Crystal & Space group & Case & Theory & Remark & Result \\
\hline
HfIn2 & No. 65 & - & ML-DFT-r2SCAN & - & free-carrier plasma frequency 4.03 eV \\
CaPtH3 & No. 15 & (11-1) surface & ML-r²SCAN+rVV10 & - & γ_surf 0.66 J/m² \\
KI(110)/SrSe(100) & - & - & ML-r²SCAN+rVV10 & this method failed a lab check & ideal work of separation 0.34 J/m² \\
WPd5P & P4/mmm & - & ML-DFT-r2SCAN & - & free-carrier plasma frequency 3.43 eV \\
PdZn on diamond(110) & - & - & ML-DFT-r2SCAN & - & interfacial energy 4.82 J/m² \\
Zn2Si2As3P & No. 5 & (101) surface & ML-DFT-r2SCAN & - & E_vac − E_VBM 5.38 eV \\
Ag2MnTeO6 & No. 182 & temperature: 300 K & ML-r²SCAN+U & - & κ_L (isotopically pure) 3.5 W/m·K \\
Ti25.5Y9.4O65.1 glass & - & - & ML-r²SCAN+rVV10 & a learned potential made the glass & ΔE_form -3.50 eV atom⁻¹ \\
crystalline V3HfC4 in contact with a-HfSiO4, interfacial oxygen 4.5 nm⁻² & - & - & ML-DFT-r2SCAN & a learned potential made the glass; this method failed a lab check & metal gate effective work function 4.22 eV \\
TiSnS3 & No. 62 & neutral S monovacancy, under sulfur-rich conditions & ML-r²SCAN+rVV10 & - & ΔE_f 2.02 eV \\
Ag(001) on a wolframite-type InTaO4(010) substrate & - & - & ML-r²SCAN+rVV10 & this method failed a lab check & ideal work of separation 1.02 J/m² \\
GaAlSe3 & Cc & - & ML-DFT-r2SCAN & - & ε_∞ 6.24 \\
AgHgO2 & No. 12 & (11-1) surface & an ML model of the study of adsorption in HSE06+D4 (starting from r²SCAN+rVV10's structures) & - & ΔE_S* (HSE06+D4) 0.32 eV \\
1L WS2 on an Ag(110) electrode & - & - & ML-r²SCAN+rVV10 & - & unrelaxed W_sep 0.70 J/m² \\
YNi2 & Fd-3m & (100) surface & ML-DFT-r2SCAN & - & electron work function 3.27 eV \\
Zn0.5625Mg0.4375S0.125Se0.875/AlAs0.625Sb0.375 on GaAs(001) & - & - & ML-HSE06 + spin-orbit coupling & this method failed a lab check & valence-band offset (first layer minus the second layer) -1.64 eV \\
two-layer MgAl2Se4 slab & - & - & ML-r²SCAN+rVV10 & this method failed a lab check & W_sep 0.234 J/m² \\
W5Se4S6 & No. 160 & temperature: 300 & ML-r²SCAN+D4 & - & mean κ_lat at 300 K with no phonon–isotope scattering (r2SCAN phonon BTE) 84 W/m·K \\
SrIn2As2Se7 & No. 33 & temperature: 300 K & ML-r²SCAN+rVV10 & - & κ_L (isotopically pure) 0.50 W/m·K \\
AmY3O6 & No. 206 & O diffusion via vacancies, ion charge: -2, path: the easiest & ML-r²SCAN on a learned potential's paths & - & migration barrier 0.90 eV \\
Mn2Mo3O8 & P63mc & - & ML-DFT-HSE06 & - & static dielectric constant ε_0 13.2 \\
Pt3Ag3Ga2 & P-4m2 & (102) surface & ML-DFT-r2SCAN & - & γ_surf 1.15 J/m² \\
TaNb3W8 & No. 71 & - & ML-DFT-r2SCAN & - & formation energy per atom -0.08 eV atom⁻¹ \\
Y4As2Se & P4/nmm & - & ML-r²SCAN+rVV10 & - & predicted band gap 0.00 eV \\
Hf5Te4(100)/Sr2HfS4(001) (I4/mmm) & - & - & ML-r²SCAN+rVV10 & this method failed a lab check & ideal work of separation 0.53 J/m² \\
β-(Al0.75In0.25)2O3/β-(In0.125Ga0.875)2O3 heterojunction on β-Al0.25Ga1.75O3(010) & - & - & an ML model of a dielectric-dependent hybrid + spin-orbit coupling & this method failed a lab check & valence-band offset (first layer minus the second layer) -0.19 eV \\
Pt4B & No. 68 & - & ML-DFT-r2SCAN & - & average linear thermal expansivity at T = 300 K 9.1 10⁻⁶/K \\
Yb3GdY3BiS6O6 & P-1 & - & ML-DFT-r2SCAN & - & shear modulus 46.9 GPa \\
GaP/GaAs heterojunction on Ge(110) & - & - & ML-HSE06 + spin-orbit coupling & this method failed a lab check & valence-band offset (first layer minus the second layer) -0.35 eV \\
Rb2Ti(IO3)6 & No. 148 & (21-34) surface & ML-DFT-r2SCAN & - & γ_surf 0.38 J/m² \\
Sr3As4Te4 & No. 31 & - & ML-r²SCAN+rVV10 & - & formation energy per atom -1.02 eV atom⁻¹ \\
Li4FeGeO6 & C2 & (001) surface & ML-r²SCAN+U & - & E_vac − E_VBM 4.39 eV \\